Estimates, from a fitted model

Columns: ML-estimated Debye temperature [K]; ML-estimated thermal conductivity [W/(m K)]; ML-estimated bulk modulus B [GPa]; ML-estimated formation enthalpy per atom [eV/atom]
BaSr2As2 | 204 1.95 31.2 -1.28
cubic CMo6Os6 (#227) | 400 13.7 362 0.00
NdCu2GeSb | 270 15.1 83 -0.56
Ti2Te2As2Ru5 | 319 3.89 149 -0.54
YOs4Se12 | 227 2.07 74 -0.53
Pd0.2Ni0.8CoP | 418 7.4 191 -0.56
Ir2O8VY | 393 5.8 183 -1.97
Nb0.05S0.95 | 192 2.25 10.7 -0.18
TlAs2 | 152 1.77 33.7 -0.02
K2Mo0.3W0.7S4 | 176 1.18 16.7 -1.04
monoclinic KTa2PSe10 (#7) | 152 0.81 19.5 -0.62
LaPt0.8Si1.2 | 257 8.5 115 -1.12
Ba2Mn2CuAs2O2 | 259 2.08 63 -1.52
HfNbBr | 227 4.89 58 -0.81
TbAl4 | 389 25.5 80 -0.37
YbMn4Ga8 | 334 9.7 90 -0.29
Li3Zn3Sn3As7 | 273 2.02 49.6 -0.35
Bi4La3Ni3 | 202 2.00 74 -0.74
Na2Ca6Te3Rh2O7 | 304 2.01 71 -2.15
Hf0.747Ta0.083GeTe4 | 171 0.87 28.8 -0.51
tetragonal SrPdGa3 (#107) | 269 27.8 71 -0.64
C9.4Ti0.6H6CrO5 | 330 3.08 18.3 -0.55
Mg2Pd | 303 65 67 -0.51
YCu2La2Se2O4 | 311 2.43 89 -2.64